crystal & symmetry & method & remark & result \\
\hline
cubic RbF(100)/orthorhombic GeSe(001) & - & ML-r2SCAN+rVV10 & this method failed a lab check & work per unit area to separate the interface into two free surfaces 0.21 J/m^2 \\
K3Ba2Y5O15 & R-3m & ML-r2SCAN+rVV10 & - & elastic shear modulus 49 GPa \\
ordered Ba0.5Sr1.5Ge & Pmc2_1 & ML-r²SCAN & - & static dielectric constant κ 28.5 \\
Hf5Mn4Ni7Ge6B2 & Pmm2 & ML-r²SCAN & - & E_f -0.55 eV atom⁻¹ \\
Sr2RhPtSi4 & Amm2 & ML-r²SCAN & - & plasma energy 4.52 eV \\
Sc2Cu17 & R-3m & ML-r2SCAN, quasi-harmonic to first order & - & mean linear thermal expansion coefficient at 300 K from r2SCAN 14.6 10⁻⁶/K \\
a-SiO2/a-HfO2 interface with RbO_x interlayer (Rb dose 10.9×10¹⁴ cm⁻²) & - & ML-r²SCAN & a learned potential made the glass; this method failed a lab check; the HfO2 is largely crystalline & threshold voltage shift ΔVth -2.192 V \\
P4/nmm SnO(001) on P4/nmm BiOI(001) & - & ML-r2SCAN+rVV10 with HSE06 band edges & - & ΔEv (SnO relative to BiOI) 2.36 eV \\